Machine-learning estimates, not calculations

| Compound | Space group | System | Theory | Remark | Result |
|---|---|---|---|---|---|
| bixbyite In2O3 | - | Cu on In's site next to Y on In's site | ML-predicted HSE06 | shallow levels aren't counted | ε(-1/-2) referenced to the valence band edge 1.86 eV |
| fcc Ir | - | substitutional B on the Ir sublattice diffusing with a Ir vacancy | ML-predicted r2SCAN | - | rate-limiting migration barrier 1.61 eV |
| α-quartz SiO2 | P3221 | interstitial Na next to interstitial vanadium (V, which isn't a vacancy) | surrogate HSE06 | - | binding energy ((Na_i–vanadium_i)[+1] formed from Na_i[+1] + vanadium_i[0], positive = bound) 0.45 eV |
| 4H-SiC | - | Re substituting Si and migrating via a Si vacancy carrying total charge +2 | surrogate HSE06 | - | migration energy 5.37 eV |
| c-Si | - | Pd_Si substitutional defect next to B at a site normally held by Si | surrogate HSE06 | - | complex binding energy with E_F at the valence band's top 0.71 eV |
| bulk 2H-WSe2 | - | C on Se's site next to Se on W's site | surrogate HSE06 | - | Fermi-level-dependent binding energy at the valence band's top 0.4 eV |
| Pt | - | substitutional Au on the Pt sublattice diffusing with a Pt vacancy, fcc | ML-estimated r2SCAN | - | long-range migration barrier 1.44 eV |
| GaN | - | Zn_i^0, wurtzite | estimated HSE06 | - | migration energy 0.75 eV |
| Ga2O3 | C2/m | interstitial W diffusion, β-phase, charge +2 | surrogate r2SCAN | - | diffusion barrier 1.38 eV |
| h-BN | P63/mmc | Ti on B's site next to a vacancy of B | ML-HSE06 | - | binding energy (positive if they attract) (Ti_B(0) + v_B(-2) → Ti_B–v_B(-2)) 3.27 eV |
| YF3 | Pnma | Ga interstitial, q = +1, orthorhombic | ML-predicted r2SCAN | - | long-range migration barrier 0.94 eV |
| zinc-blende GaP | F-43m | first-neighbour pair formed by substitutional Cl on the P site and H at an interstitial site | ML-estimated HSE06 | shallow levels aren't counted | +1/0 ionization level above the VBM 1.91 eV |
| Sc2O3 | - | As interstitial carrying total charge -1, bixbyite | surrogate HSE06 | - | migration barrier 1.21 eV |
| wurtzite BeO | - | first-neighbour pair formed by Co at an interstitial site and a single Co interstitial | estimated HSE06 | - | reaction energy gain for Co_i(-1) + Co_i(0) → Co_i–Co_i(-1) 1.41 eV |
| zinc-blende ZnTe | - | Sb atom at an interstitial site carrying total charge +1 | ML-r2SCAN | - | long-range migration barrier 0.58 eV |
| monoclinic HfO2 | - | Ba on the Hf sublattice in the first coordination shell of Cd at a site normally held by Hf | ML-estimated HSE06 | shallow levels aren't counted | E_C − ε(+1/0) 5.12 eV |